Surrogate-model predictions (not first-principles results)

We ran ML-r²SCAN with hybrid band edges on amorphous Sc0.8Ge0.2O1.6 on Ge (remark: a learned potential made the glass; this method failed a lab check) and found that its electron barrier is 2.55 eV.
We ran ML-DFT-r2SCAN on intermetallic PdPtAg14 in Amm2 and found that its formation energy is -0.01 eV/atom.
We ran ML-DFT-r2SCAN on the yttrium silver silicide Y2AgSi3 in Imm2 and found that its plasma frequency is 3.75 eV.
When Al_Zn in zinc beryllium selenide ZnBe3Se4 in P-43m (growth conditions giving the lowest defect formation energy) is calculated with ML-r²SCAN with HSE06 band edges (remark: further charges may be stable), the formation energy with Fermi level in mid gap is 0.15 eV.
When TlPF6 in R-3m is calculated with ML-r²SCAN+rVV10, the shear modulus is 8.9 GPa.
When intermetallic Mn2NiPtSn2 in R3m is calculated with ML-DFT-r2SCAN, the formation energy is -0.40 eV/atom.
When the (01-1) surface plane of Ag2CdO3SeSn in P1 is calculated with ML-DFT-r2SCAN, the surface energy is 0.51 J/m2.
When S3SiTi4 in P63/mmc is calculated with ML-DFT-r2SCAN, the phonon-limited resistivity at 300 K is 49 μΩ cm.
We ran ML-DFT-HSE06 on Na2Cr2TiSe6 in C2/m and found that its estimated band gap is 1.21 eV.
When MnS7Sc5Se2Zn in Pmmm is calculated with ML-DFT-r2SCAN, the estimated band gap is 0.00 eV.
We ran ML-r²SCAN+U on Co2O14P4Sr in P-1 and found that its shear modulus is 43.5 GPa.
We ran ML-DFT-r2SCAN on AcCrGa3 in P63/mmc and found that its estimated band gap is 0.00 eV.